Estimated by a model fitted to DFT

Crystal & Functional & Remark & Ideal work of separation [J/m^2] \\
\hline
P4/mmm FeNi(101) on C2/m Ga2O3(100) & ML-predicted r2SCAN+rVV10 & this method failed a lab check: work of separation & 1.1 \\
Pd2Ge(10-10) deposited on Pt2Ge3(201) & ML-predicted r2SCAN+rVV10 & - & 2.52 \\
bismuth(0001) deposited on CaMg2As2(10-11) & ML-predicted r2SCAN+rVV10 & this method failed a lab check: work of separation & 0.44 \\
C2/m Ni3Sn4(100) on Fm-3m TbAs(100) & ML-predicted r2SCAN+rVV10 & - & 1.81 \\
scandium monoselenide (100) deposited on zirconium trialuminide (001) & ML-predicted r2SCAN+rVV10 & - & 2.09 \\
P-4m2 AlInAs2(001) [zincblende (100)] on I-42m Cu2CdSiTe4(001) & ML-predicted r2SCAN+rVV10 & - & 0.74 \\
Pb(001) on Al-ended Ta2AlC(0001) (211 MAX structure) & ML-predicted r2SCAN+rVV10 & this method has passed no lab check, and failed one on pairs that react & 1.51 \\
silicon ditelluride (0001) deposited on calcium fluoride (111) & ML-predicted r2SCAN+rVV10 & this method failed a lab check: work of separation & 0.25 \\
Mo-ended dimolybdenum boride (001)–iridium(111) interface & ML-predicted r2SCAN+rVV10 & this method has passed no lab check, and failed one on pairs that react & 5.82 \\
Nb3B4(001) deposited on Bi4Se3(0001) & ML-predicted r2SCAN+rVV10 & - & 2.52 \\
Ta2Ni(110) deposited on lithium(110) & ML-predicted r2SCAN+rVV10 & - & 2.3 \\
Cmcm NiB(010) on Pnnm RuSb2(010) & ML-predicted r2SCAN+rVV10 & this method failed a lab check: work of separation & 1.53 \\